Estimates, from a fitted model

Columns: ML-estimated volume per atom [Å³]; ML-estimated modulus of rigidity [GPa]; ML-estimated thermal conductivity λ [W/(m K)]
Fe₇Ba₃O₁₅ is 14.55 33.9 3.98
NiTe₄H₂Pb₆O₂₀ is 13.47 33.2 1.14
Rb₂Re₃H₃C₃S₄O₆ is 17.38 11.2 1.68
Ce₂ErAlCdNi₄ is 18.65 31.4 6.6
NaP₄BrO₆ is 16.47 14.2 2.77
InRbI₄O₁₂ is 16.55 16.0 1.00
P₂CSe₂O₂F₂ (No. 13) is 19.83 6.3 1.71
Nb₃Br₇ is 25.6 14.9 1.66
LiP2 is 18.10 25.5 3.42
Cu₀.₄₉Dy₂Rb₃.₅₁Se₅ is 31.7 15.5 0.83
Fe₃NO₆ (No. 146) is 10.82 51 5.0
AgAsH₈Te₂S₂F₆ is 14.40 6.3 0.69
AlH₁₁ZrBa₃O (No. 15) is 13.49 26.3 1.79
Tb₂Fe₀.₈Ru₀.₂Si₂ is 19.46 60 2.33
HfCo3O2 is 11.14 87 11.4
Hg₀.₆₃Cd₀.₃₇Al₂S₄ is 22.2 22.2 1.25
LaMg₂Ru₉ is 16.08 56 9.4
La₀.₃₉Sr₂.₆₁Mn₂O₇ is 12.38 73 1.92
Ga₂K₄Li₂S₁₁V₂ is 23.7 12.2 1.21
NbSeY₂ (No. 166) is 23.6 37.7 10.3
Ba2Sm2SiO7 is 15.43 53 1.48
Al₃Ba is 25.1 31.5 15.5
AgSb(GeO3)3 is 13.33 42.8 2.91
BaDyCl₄ is 27.8 14.0 1.45